Surrogate-model predictions

1. 4H-SiC, interstitial Si beside a Cr atom at an interstitial site: ML-estimated HSE06 binding energy (positive if they attract) (Cr_i(+1) + Si_i(+2) → Cr_i–Si_i(+3)) -0.04 eV
2. monoclinic HfO2, La replacing a Hf atom paired with an extra, interstitial N atom: estimated HSE06 binding energy at E_F = the host's own trapped hole's level 0.45 eV